A fitted model's guesses for possibly hypothetical materials (not simulated directly)

| Formula | Functional | Remark | Formation energy per atom [eV per atom] |
|---|---|---|---|
| a-Si0.73Ta0.13Sc0.14OxNy (N/(N+O) = 0.09) | ML-r²SCAN | a learned potential made the glass | -2.81 |
| a-Ge9Sb21Se18Te52 | ML-r2SCAN+D3 | a learned potential made the glass | -0.02 |
| a-Si0.65Ta0.35OxNy (N/(N+O) = 0.2) | ML-r²SCAN | a learned potential made the glass | -2.47 |
| a-La0.49Si0.29Ga0.22O1.645 | ML-r²SCAN | a learned potential made the glass | -3.24 |
| a-Ga10Sb13Se77 | ML-r2SCAN+D3 | a learned potential made the glass | -0.13 |
| a-Si0.86Al0.07Y0.07OxNy (N/(N+O) = 0.36) | ML-r²SCAN | a learned potential made the glass | -2.21 |
| amorphous Sb49Al34Sr17 oxynitride with 8% N | ML-r²SCAN | a learned potential made the glass | -2.33 |
| a-Si0.4Ti0.33Mg0.27O1.73 | ML-r²SCAN | a learned potential made the glass | -2.97 |